Machine-learning estimates, not calculations

{"formula": "Cmcm ZrGe2(010) on Pnma BaI2(100)", "xc": "ML-estimated r2SCAN+rVV10", "remark": "this method failed a lab check: work of separation", "work of separation [J/m²]": 0.45}
{"formula": "tetragonal In(101) covered by tetragonal MoSi2(001)", "xc": "ML-estimated r2SCAN+rVV10", "work of separation [J/m²]": 1.52}
{"formula": "P6/mmm NbB2(0001) on P-6m2 InSe(0001)", "xc": "ML-estimated r2SCAN+rVV10", "remark": "this method failed a lab check: work of separation", "work of separation [J/m²]": 2}
{"formula": "cubic HfMo2(100) covered by orthorhombic Cr3C(011)", "xc": "ML-estimated r2SCAN+rVV10", "work of separation [J/m²]": 5.15}
{"formula": "cubic MgSe(100) covered by orthorhombic TiP2S6(100)", "xc": "ML-estimated r2SCAN+rVV10", "work of separation [J/m²]": 0.19}
{"formula": "cubic Ag(111) covered by orthorhombic HfSi2(001)", "xc": "ML-estimated r2SCAN+rVV10", "work of separation [J/m²]": 2.08}
{"formula": "Fm-3m Co2MnGa(100) on Cmce LaOS(201)", "xc": "ML-estimated r2SCAN+rVV10", "remark": "this method failed a lab check: work of separation", "work of separation [J/m²]": 1.91}
{"formula": "hexagonal GaN(11-20) covered by orthorhombic Bi2GeO5(100)", "xc": "ML-estimated r2SCAN+rVV10", "work of separation [J/m²]": 2.66}
{"formula": "cubic Rh(111) covered by trigonal SiTe2(0001)", "xc": "ML-estimated r2SCAN+rVV10", "work of separation [J/m²]": 2.16}
{"formula": "monoclinic NbSe3(10-1) covered by hexagonal YSi2(11-20)", "xc": "ML-estimated r2SCAN+rVV10", "work of separation [J/m²]": 0.58}
{"formula": "hexagonal Ru(10-10) covered by cubic LaMg2(111)", "xc": "ML-estimated r2SCAN+rVV10", "work of separation [J/m²]": 3.8}
{"formula": "orthorhombic SrSn(111) covered by orthorhombic YSi(001)", "xc": "ML-estimated r2SCAN+rVV10", "work of separation [J/m²]": 1.07}
{"formula": "MoSi2(110)/TiN(001) interface", "xc": "ML-estimated r2SCAN+rVV10", "remark": "this method has passed no lab check, and failed one on pairs that react", "work of separation [J/m²]": 1.95}
{"formula": "tetragonal NbPd3(112) covered by cubic PrMg(110)", "xc": "ML-estimated r2SCAN+rVV10", "work of separation [J/m²]": 2.97}
{"formula": "cubic InP(110) covered by cubic Ti3AlN(100)", "xc": "ML-estimated r2SCAN+rVV10", "remark": "this method failed a lab check: work of separation", "work of separation [J/m²]": 2.05}
{"formula": "hexagonal Tb(0001) covered by orthorhombic V3B4(001)", "xc": "ML-estimated r2SCAN+rVV10", "work of separation [J/m²]": 3.6}
{"formula": "cubic YNiSb(110) covered by rhombohedral Sr3V2O8(01-12)", "xc": "ML-estimated r2SCAN+rVV10", "work of separation [J/m²]": 1.03}
{"formula": "rhombohedral RbIO3(11-20) covered by orthorhombic KAs(001)", "xc": "ML-estimated r2SCAN+rVV10", "work of separation [J/m²]": 0.65}
{"formula": "cubic Ag(111) covered by tetragonal CoSn2(100)", "xc": "ML-estimated r2SCAN+rVV10", "work of separation [J/m²]": 1.57}
{"formula": "P4132 Nb3Al2C(100) on Fm-3m TaN(100)", "xc": "ML-estimated r2SCAN+rVV10", "work of separation [J/m²]": 3.82}
{"formula": "cubic Cu3NbS4(110) covered by tetragonal CuInS2(110)", "xc": "ML-estimated r2SCAN+rVV10", "work of separation [J/m²]": 0.79}
{"formula": "trigonal SiO2(10-10) covered by orthorhombic Ti2Se(100)", "xc": "ML-estimated r2SCAN+rVV10", "remark": "this method failed a lab check: work of separation", "work of separation [J/m²]": 2.74}
{"formula": "I4/m Nb4N5(100) on Cmcm Nb2B3(010)", "xc": "ML-estimated r2SCAN+rVV10", "work of separation [J/m²]": 3.05}
{"formula": "diamond-type C(111)/Cu3Au(111) interface", "xc": "ML-estimated r2SCAN+rVV10", "remark": "this method failed its lab check", "work of separation [J/m²]": 1.3}